GaMg₆NaO₈ (C2/c) was studied in ML-r2SCAN+SOC, where its linear-in-k valence-band spin-splitting parameter equals 0.0000 eV Å.
ZnHgSe₂ (Pmc2₁) was studied in ML-r2SCAN+SOC, where its linear-in-k valence-band spin-splitting parameter equals 0.1745 eV Å.